Rough figures, taken from calculations and perturbed at random

formula  symmetry  system  functional  remark  result
BN  F-43m  La migration by the interstitial mechanism, zinc-blende, charge +3  approximate r²SCAN  In r2SCAN a form with the displaced host atom further from the guest, or the host further rearranged, lies up to 1.0 eV below the lowest compact form  migration barrier (in all three dimensions) 4 eV
CdTe  F-43m  Ni migration by the interstitial mechanism, zinc-blende, charge 0  approximate r²SCAN  The lowest form's or the saddle's largest moves, in the smaller cell and then in HSE06, add up to over 0.8 Å, so HSE06's value is less sure  migration barrier (in all three dimensions) 0.54 eV
Si2N2O  Cmc2_1, No. 36  migration of the Ga interstitial, orthorhombic, q = +1  approximate r²SCAN  -  migration barrier (along [0 0 1]) 0.68 eV
GeO2  P3_121, No. 152  migration of the C interstitial, α-quartz, q = +4  approximate r²SCAN  r2SCAN's barrier changed by +0.40 eV from the smaller supercell to the larger, so it may not be converged in the cell's size; In r2SCAN a form with the displaced host atom further from the guest, or the host further rearranged, lies up to 0.3 eV below the lowest compact form  migration barrier (in all three dimensions) 1.82 eV
ZrO2  P2_1/c, No. 14  diffusion of O-site S via O vacancies, monoclinic, q = +2  approximate r²SCAN  -  migration barrier (within the (1 0 0) plane) 2.55 eV
ZnSe  F-43m, No. 216  migration of the In interstitial, zinc-blende, q = +1  approximate r²SCAN  -  migration barrier (in all three dimensions) 0.62 eV
Al2O3  C2/m, No. 12  migration of the Co interstitial, θ-phase, q = 0, unpaired electrons: 1  approximate r²SCAN  -  migration barrier (along [0 1 0]) 0.11 eV
HfZrO4  Pc, No. 7  migration of the Cu interstitial, ordered ferroelectric, q = +1  approximate r²SCAN  -  migration barrier (along [1 0 0]) 0.94 eV
C  Fd-3m  W migration by the interstitial mechanism, diamond-cubic, charge 0  approximate HSE  -  migration barrier (in all three dimensions) 4.39 eV
Ag  Fm-3m  Si migration by the vacancy mechanism, fcc, on Ag's site, paired with a vacancy of Ag  approximate r²SCAN  -  migration barrier (in all three dimensions) 0.83 eV
Ge  Fd-3m, No. 227  migration of the B interstitial, diamond-cubic, q = +1  approximate r²SCAN  -  migration barrier (in all three dimensions) 0.39 eV
SiGe  F-43m, No. 216  migration of the Co interstitial, ordered zinc-blende, q = 0, unpaired electrons: 1  approximate HSE  The lowest form's or the saddle's largest moves, in the smaller cell and then in HSE06, add up to over 0.8 Å, so HSE06's value is less sure; In HSE06 the form with 3 unpaired electrons is 0.11 eV lower, and its own barrier is 0.89 eV  migration barrier (in all three dimensions) 0.49 eV
Ga2O3  C2/m, No. 12  migration of the W interstitial, β-phase, q = +6  approximate r²SCAN  r2SCAN's barrier changed by +0.30 eV from the smaller supercell to the larger, so it may not be converged in the cell's size; The r2SCAN search in 90 sites also met a path whose top is at only about 1.7 eV  migration barrier (along [0 1 0]) 2.38 eV
SiC  F-43m  As migration by the vacancy mechanism, 3C, on Si's site, paired with a vacancy of Si, charge +1  approximate r²SCAN  In r2SCAN the search met a form with two or more host atoms on other elements' sites, 2.7 eV under the path's top; The program warned of excitonic_instability at the lowest form or on the highest hop, so an electronic state may not be the lowest; At the highest saddle the closed shell isn't the lowest electronic state; If the spin changes on the way, to 2 unpaired electrons, the barrier in r2SCAN could be as low as 5.59 eV; If the spin changes on the way, to 2 unpaired electrons, the barrier in HSE06 could be as low as 6.25 eV  migration barrier (in all three dimensions) 6.24 eV
BeO  P6_3mc, No. 186  migration of the Cr interstitial, wurtzite, q = +3, unpaired electrons: 3  approximate r²SCAN  -  migration barrier (within the (0 0 1) plane) 2.43 eV